Learned estimates of DFT results:

ML-r²SCAN run on Ga7PuDyO15 (No. 6) (remark: 4f levels left out) finished: predicted band-gap energy (incl. SOC) = 0.96 eV
ML-r²SCAN run on V2Ba6NF (No. 225) finished: total solar absorptance of an opaque surface = 53.9 %
ML-r²SCAN run on AuCuRhMg (No. 47) finished: imaginary part of the interband dielectric function at 0.5 eV = 38.3
ML-r²SCAN run on Ag4Al3Ca4F21 (No. 163) finished: predicted direct band gap deformation potential ∂E_g,dir/∂ln V = 0.35 eV